RhAl3Si2 in Pbcn, (110) surface
functional: ML-RPBE
RPBE E_ad(CH3): 0.23 eV

HgNi2Sm2 in Cmmm, (151) surface plane
functional: ML-RPBE
E_ads(H) from RPBE: -0.61 eV

Mo19Si5B16 in Pmm2, (111) surface
functional: ML-RPBE
E_ads(O) from RPBE: -0.85 eV

Rh2La2Ge3 in Cmcm, (023) surface plane
functional: ML-r2SCAN meta-GGA
fluorine adsorption energy calculated with the r²SCAN functional: -2.26 eV

RuGe in Pnma, (011) surface plane
functional: ML-RPBE
E_ads(H) from RPBE: -0.28 eV

InIr in P63/mmc, (10-10) surface
functional: an ML model of the study of adsorption in HSE06 (starting from r²SCAN's structures)
E_ad of S using HSE06: -1.02 eV

KTlPb in P4/nmm, (102) surface
functional: an ML model of the study of adsorption in HSE06+D4 (starting from r²SCAN's structures)
OH adsorption energy (HSE06+D4): -0.42 eV

Sn4RhS8 in R-3m, (10-14) surface plane
functional: ML-r2SCAN meta-GGA
hydrogen adsorption energy calculated with the r²SCAN functional: -0.41 eV

Ga3Al2P3O3 in Pmm2, (010) surface plane
functional: ML-RPBE
E_ads(O) from RPBE: 1.02 eV

Ga3Pd2Ba2 in C2/m, (10-1) surface plane
functional: ML-RPBE
RPBE E_ad(CH3): 0.75 eV

cubic antiperovskite InNi3C, (100) surface plane
functional: an ML model of the study of adsorption in HSE06 (starting from r²SCAN's structures)
E_ad of O using HSE06: 0.56 eV

Mo4SiTe8 in F-43m, (110) surface plane
functional: an ML model of the study of adsorption in HSE06+D4 (starting from r²SCAN+rVV10's structures)
adsorption energy ΔE_O calculated with HSE06+D4: -0.14 eV

AgCu4Dy in F-43m, (111) surface plane
functional: an ML model of the study of adsorption in HSE06+D4 (starting from r²SCAN's structures)
adsorption energy ΔE_S calculated with HSE06+D4: -2.82 eV

CeTaSi4P2Ru7 in Cmmm, (113) surface
functional: ML-RPBE
RPBE E_ad(OH): -1.10 eV

ZnGeP2 in I-42d, (110) surface plane
functional: an ML model of the study of adsorption in HSE06 (starting from r²SCAN's structures)
ΔE_ads(OH) at the HSE06 level: 0.01 eV

Al2Mo5V in P-4m2, (110) surface plane
functional: ML-RPBE
E_ads(O) from RPBE: -1.59 eV

Ti5As3 in P63/mcm, (10-12) surface plane
functional: ML-RPBE
E_ads(N) from RPBE: -2.20 eV

WTi4C5 in C2/m, (11-1) surface plane
functional: ML-RPBE
RPBE E_ad(CO): -0.85 eV

Ni7Pt in Fm-3m, (100) surface plane
functional: ML-RPBE
E_ads(H) from RPBE: -0.46 eV

AlCuTi in Amm2, (010) surface plane
functional: ML-RPBE
E_ads(H) from RPBE: -0.65 eV

MnNbIr6 in P6/mmm, (11-20) surface plane
functional: ML-r2SCAN meta-GGA
hydrogen adsorption energy calculated with the r²SCAN functional: -0.78 eV

Ga2CuPt8 in C2/m, (111) surface plane
functional: ML-r2SCAN meta-GGA
hydrogen adsorption energy calculated with the r²SCAN functional: -0.67 eV

IrNi15Ge4 in P4/mmm, (112) surface plane
functional: ML-RPBE
E_ads(H) from RPBE: -0.70 eV

Lu3Sc5HIrN5 in P4mm, (110) surface
functional: an ML model of the study of adsorption in HSE06+D4 (starting from r²SCAN's structures)
adsorption energy ΔE_H calculated with HSE06+D4: -1.26 eV

BaIrSi in P213, (201) surface
functional: ML-RPBE
RPBE E_ad(OOH): 1.92 eV

Zr5HfN6 in C2/m, (131) surface plane
functional: ML-RPBE
RPBE E_ad(CO): -0.79 eV

Al2BeSe4 in I-42m, (110) surface plane
functional: an ML model of the study of adsorption in HSE06+D4 (starting from r²SCAN's structures)
NH3 adsorption energy (HSE06+D4): -1.62 eV

PdNiP in F-43m, (111) surface plane
functional: ML-RPBE
E_ads(O) from RPBE: 0.86 eV

TaW2C2 in R-3m, (10-11) surface
functional: an ML model of the study of adsorption in HSE06 (starting from r²SCAN+rVV10's structures)
E_ad of H using HSE06: -1.10 eV

Ti23C6 in Fm-3m, (111) surface plane
functional: an ML model of the study of adsorption in HSE06+D4 (starting from r²SCAN's structures)
adsorption energy ΔE_O calculated with HSE06+D4: -3.88 eV

FeCu7 in I4/mmm, (114) surface
functional: ML-r2SCAN meta-GGA
hydrogen adsorption energy calculated with the r²SCAN functional: -0.49 eV

Sc3IrZn in Cmcm, (130) surface
functional: ML-RPBE
E_ads(H) from RPBE: -0.87 eV